Formula, Method, Work per unit area to rigidly separate the interface [J m⁻²]
monolayer α-In2Se3 (tetrahedral In down) on TaN(110), ML-r²SCAN+rVV10, 4.72
monolayer MoSe2 on ZrSiTe, ML-r²SCAN+rVV10, 0.29
TiN(100)/1L ZrSe₃ junction, ML-r²SCAN+rVV10, 1.37
Cd(101̄0)/1L BiOI junction, ML-r²SCAN+rVV10, 0.30
RuAl(110)/1L SnSe junction, ML-r²SCAN+rVV10, 2.73
IrO₂(110)/1L phosphorene junction, ML-r²SCAN+rVV10, 2.65
TiTe₂/1L HfSe₂ junction, ML-r²SCAN+rVV10, 0.26
RuO₂(110)/1L WSi₂N₄ junction, ML-r²SCAN+rVV10, 0.41
TaS₂/1L WSe₂ junction, ML-r²SCAN+rVV10, 0.35
Mo(100)/1L WSi₂N₄ junction, ML-r²SCAN+rVV10, 1.01
monolayer MoSi2N4 on PtTe, ML-r²SCAN+rVV10, 0.30
Ca₂N/1L HfS₂ junction, ML-r²SCAN+rVV10, 2.13